At the ML-HSE06, on the structure from r2SCAN+U+rVV10 level, Gd2W4O15 [P-1] shows a high-frequency relative permittivity of 3.7.
According to ML-r2SCAN meta-GGA, 4H-SiC(0001) covered by RhSi has an interfacial energy of 1.7 J/m².
At the ML-r2SCAN+rVV10 level, amorphous silicon boron oxynitride (B/(Si+B) = 0.18, N/(N+O) = 0.07) (remark: a learned potential made the glass) shows a mass per unit volume of 2.2 g/cc.
According to ML-r2SCAN meta-GGA, a (10-11)-oriented surface of CuLiO4P [P6_3mc, #186] has an E_vac − E_VBM of 6.1 eV.
According to ML-r2SCAN+rVV10, Co(0001) on top of B2O3(01−11) (remark: this method failed a lab check) has a work of separation (WoS) of 0.5 J/m².
According to ML-r2SCAN+rVV10, Mg(0001) on Ta-ended TaN(10−12) (tungsten carbide structure) (remark: this method failed a lab check) has a work of separation (WoS) of 2.5 J/m².
At the ML-r2SCAN+rVV10 level, 1L BiOBr in contact with Pd(100) shows an energy per unit area to separate the interface into unrelaxed slabs of 0.8 J/m².
According to an ML model of the study of adsorption in HSE06+D4 (starting from r2SCAN+rVV10's structures), a (001)-oriented surface of SiSnTi5 [P4/mmm, #123] has an E_ads of CO (HSE06+D4) of -3.6 eV.
At the ML-r2SCAN+rVV10 level, Re(0001) on top of NaTaO3(120) (remark: this method failed a lab check) shows a work of separation (WoS) of 1.2 J/m².
At the ML-r2SCAN meta-GGA level, W0.64Y0.26Si0.1 metallic glass (remark: a learned potential made the glass) shows a formation energy per atom of 0.3 eV atom⁻¹.
According to ML-r2SCAN+rVV10, a (101)-oriented surface of C14H14O2S [Pc, #7] has an E_vac − E_VBM of 5.4 eV.
At the ML-r2SCAN+U and HSE06 level, Rb3WF8 [Cmc21] shows a static εr of 7.
According to ML-r2SCAN+U+rVV10, Cl12Mn5Tb [C2/m, #12] has a valence-band hole effective mass of 6 m_e.
At the ML-r2SCAN meta-GGA level, c-BN(110) covered by VCoSi shows an interfacial energy of 4.3 J/m².
At the ML-r2SCAN meta-GGA level, a (10-10)-oriented surface of Ag6Al4Pt3Rh2 [P6/mmm, #191] shows a work function Φ of 4.5 eV.
According to an ML model of a dielectric-dependent hybrid+SOC, the NaTaO3/K0.5Na0.5Nb0.5Sb0.5O3 heterojunction, (001) orientation, at the in-plane lattice constant of K0.5Na0.5NbO3 (remark: this method failed a lab check) has a conduction band offset (K0.5Na0.5Nb0.5Sb0.5O3 relative to NaTaO3) of 0.2 eV.
At the ML-r2SCAN meta-GGA level, the crystalline HfOsN2/HfO2 interface, with 7 O/nm² at the interface (remark: a learned potential made the glass) shows a work per unit area to separate the interface without relaxation of 4.3 J/m².
According to ML-HSE06 hybrid DFT, a bromine substitutional on selenium in La10Se19 [P4_2/n, #86] (remark: further charges may be stable) has a transition level ε(+1/0) measured from the VBM of 1.0 eV.
At the ML-r2SCAN with HSE06 band edges level, diamond(110) covered by Ca2In (remark: this method failed a lab check) shows an electron Schottky barrier of 4.1 eV.
At the ML-r2SCAN meta-GGA level, NaGaSi7P2 [P21/m] (temperature: 300) shows a directionally averaged lattice thermal conductivity κl at 300 K for a monoisotopic composition (Peierls–Boltzmann equation, r2SCAN) of 8 W/m·K.
According to ML-r2SCAN meta-GGA, GaSiTi [P6mm, #183] has an estimated electronic band gap of 0.0 eV.
At the ML-r2SCAN meta-GGA level, AsBaO6V [P2_1/c, #14] shows an electron band mass of 11 m_e.
At the ML-r2SCAN meta-GGA level, a dilute solid solution of cobalt in α-Ta shows a solution energy E_sol (elemental solute reference) of 0.3 eV.
According to ML-HSE06+SOC, the InGaAs (62.5% In)/ZnSe heterojunction, (001) orientation, at the in-plane lattice constant of InP (remark: this method failed a lab check) has a valence band offset (In0.625Ga0.375As relative to ZnSe) of 0.7 eV.